Rough figures, taken from calculations and perturbed at random.

System: a solid solution of rhenium in platinum at a temperature of 500 K; functional: approximate DFT-r2SCAN; GB segregation free energy: 0.02 eV.
With approximate DFT-HSE06, the complex binding energy for neutral defects (energy released on pairing) for a S_O-Fe_Ga pair in beta-gallium(III) oxide is about 0.09 eV.
In approximate DFT-r2SCAN, the ΔE_seg (In0.5Ga0.5P bulk → interface) associated with the S-on-As or S-on-P substitutional defect at the interface of In0.5Ga0.5P on (001) GaAs (1.56×10¹⁴ cm⁻²) is about 0.06 eV.
This section concerns Be on Si's site next to Ge on Si's site in 4H-SiC (P63mc), whose complex binding energy for (Be_Si-Ge_Si)× formed from Be_Si× + Ge_Si× (energy released on pairing) in approximate DFT-HSE06 is 0.01 eV.
Our approximate DFT-r2SCAN estimate of the relative energy E_rel at the germanium site in the 1st atomic plane of Si0.75Ge0.25 (main interface site taken as zero) for As in place of Ge or Si at the interface of Si0.75Ge0.25 on Si(110) (1.19×10¹⁴ per cm²) (remark: the alloy is an ordered stand-in) is 0.00 eV.
The approximate r²SCAN (VASP, relaxed) data give the electron Schottky barrier shift Δφ_Bn for P substituting for Ge in the film of an amorphous Ti0.50(Si,Ge)0.50 contact on Si0.5Ge0.5 (site 8, 6 Ti and 1 Ge neighbors, sample 6) as about 0.0 eV.
If you need the E_m (3D, upper bound) for Pt_i diffusion in orthorhombic yttrium fluoride (2+ charge state), approximate DFT-r2SCAN gives 1.7 eV.
The migration barrier for 3D diffusion that approximate DFT-HSE06 assigns to Cr_i diffusion in zinc telluride (1+ charge state, unpaired electrons: 5) is about 0.83 eV.
Entry for Ga_i diffusion in aluminum nitride (3+ charge state): approximate DFT-r2SCAN E_m (3D, upper bound) = about 2.3 eV.
At the approximate DFT-r2SCAN level, the energy change on moving the impurity from the main interface site to the Ga site in the second atomic layer of In0.5Ga0.5As for the Ge-on-Ga or Ge-on-In substitutional defect at the interface of In0.5Ga0.5As on (001) InP (1.43×10¹⁴ cm⁻²) is about -0.01 eV.
Note on Si0.5Ge0.5 on (111) Si with Sb substitution for either Ge or Si at the interface (1.95×10¹⁴ cm⁻²) (remark: the alloy is an ordered stand-in): relative energy (Ge site in bulk-like Si0.5Ge0.5 vs. main interface site) with approximate DFT-r2SCAN is 0.08 eV.
Result for ErSi on a Si(110) substrate, with Ba segregation (remark: this method failed its lab check; 4f levels left out), approximate r²SCAN with HSE06 band edges level, φ_Bp: about 0.0 eV.
For a Sc_Al-S_N pair in aluminum nitride, approximate DFT-r2SCAN gives the ΔE relative to the closest pair (lowest found, q = +1, d = 4.37 Å) as -0.1 eV.
